Estimated by a model fitted to DFT

Task: estimate the surrogate r2SCAN+rVV10 result for P-62m TaN(11-20) grown on Fm-3m Co(111).
Answer: ideal work of separation (W_sep) 2.97 J/m^2

Task: estimate the surrogate r2SCAN+rVV10 result for Cmcm ScSi(001) grown on I-42d ZnCN2(110) (remark: this method failed a lab check: work of separation).
Answer: ideal work of separation (W_sep) 1.11 J/m^2

Task: estimate the surrogate r2SCAN+rVV10 result for I4/mmm Ba2PbO4(001) grown on Cmm2 V2MoO8(010).
Answer: ideal work of separation (W_sep) 1.11 J/m^2

Q: What does surrogate r2SCAN+rVV10 give for I4/m Nb4N5(100) on F-43m InP(111)B (remark: this method failed a lab check: work of separation)?
A: The ideal work of separation (W_sep) is 1.92 J/m^2.

Task: estimate the surrogate r2SCAN+rVV10 result for Fm-3m InTe(110) grown on R-3 MgTiO3(0001) (remark: this method failed a lab check: work of separation).
Answer: ideal work of separation (W_sep) 0.69 J/m^2

Task: estimate the surrogate r2SCAN+rVV10 result for P-6m2 NbN(10-12) grown on Cmcm CaTi2O4(001).
Answer: ideal work of separation (W_sep) 2.36 J/m^2

Q: What does surrogate r2SCAN+rVV10 give for Fm-3m Au(111) grown on Fm-3m Rh2P(110)?
A: The ideal work of separation (W_sep) is 2.4 J/m^2.

Q: What does surrogate r2SCAN+rVV10 give for P4/mmm FePt(101) grown on C2/c Ta2O5(110) (remark: this method failed a lab check: work of separation)?
A: The ideal work of separation (W_sep) is 0.94 J/m^2.